Estimated by a model fitted to DFT

CuAu-I ordered InGaAs2 in P-4m2, nearest-neighbor pair of an As vacancy and Sn replacing a Ga atom, an ordered alloy; ML-HSE06; binding energy, neutral complex from neutral partners 0.51 eV
bixbyite In2O3, Ag-on-In substitution as a nearest neighbour of substitutional Zr on the In site; ML-HSE06; energy gain upon Ag_In(-1) + Zr_In(+1) → Ag_In–Zr_In(0) 0.65 eV
rutile TiO2, Mg_Ti-P_Ti pair; surrogate HSE06; binding energy of the complex formed via Mg_Ti(-2) + P_Ti(-1) → Mg_Ti–P_Ti(-3) 0.11 eV
alpha-quartz SiO2 in P3221, Zr in place of one Si atom next to interstitial N; ML-HSE06; binding energy at E_F = the conduction band's bottom 0.32 eV
α-Al2O3, Mn interstitial in the first coordination shell of substitutional Ga on the Al site; estimated HSE06; binding energy when E_F lies at the conduction band's bottom 0.2 eV
ferroelectric orthorhombic HfO2, complex of W replacing a Hf atom and a Zr atom occupying a Hf site; estimated HSE06; binding energy for all-neutral constituents 0 eV
beta-Ga2O3 in C2/m, Zr replacing a Ga atom paired with interstitial Cl; ML-predicted HSE06; fixed-charge binding energy (q = 0) 0.98 eV
Hf0.5Zr0.5O2 in hafnia's polar orthorhombic form, with Hf and Zr in alternate (001) planes, Cd-on-Hf substitution adjacent to the Sr-on-Hf substitution; ML-HSE06; Fermi-level-dependent binding energy at the host's own trapped hole's level 0.35 eV